According to ML-r2SCAN+U, Ag2MnF7 in C2/c has a modulus of elasticity in tension of 52 GPa.
At the ML-r2SCAN+rVV10 shifted to the HSE06 gap level, K2NaLiSe2 in Ibam shows an energy at which direct absorption first reaches 10 per micrometre of 4.23 eV.
According to ML-r2SCAN, Sr4PN2 in Cmcm has a Pugh's ductility index (B/G) of 1.88.
According to ML-r2SCAN, Y4MnSi3 in Pm has a min. plasma freq. of 1.12 eV.
According to ML-r2SCAN+U, trigonal NiLiF₆ in No. 149 has a C44 of 28.1 GPa.
At the ML-r2SCAN level, orthorhombic Mg₂TiNi₂ in No. 65 shows an imaginary dielectric function ε2 (interband only) at 0.5 eV of 56.
According to ML-r2SCAN+rVV10 with HSE06 band edges, a NbAs₂ (001) [C2/m]/CuBSe₂ (110) [I-42d] stack (remark: this method failed a lab check) has a hole Schottky barrier of 0.84 eV.
At the ML-r2SCAN level, CaAu4Ni9 in I4/mcm shows an absorptive part ε2 of the interband dielectric function averaged from 800 to 2500 nm of 46.9.
At the ML-r2SCAN+rVV10 level, rhombohedral K₂TcI₆ in No. 148 shows a basal-plane hole effective mass of 1.70 m0.
At the ML-B3LYP level, Pb8HfTi15O48 in Cm shows an estimated E_gap with SO coupling of 3.03 eV.
According to ML-r2SCAN+U+rVV10 shifted to the HSE06 gap, triclinic GePbOF₈ in No. 1 has an optical absorption coefficient for vertical transitions at a wavelength of 589 nm of 0.0 per μm.
At the ML-r2SCAN level, orthorhombic Sr₆In₂Cu₃AgPd₆ in No. 36 shows an imaginary dielectric function ε2 (interband only) at 3 eV of 7.8.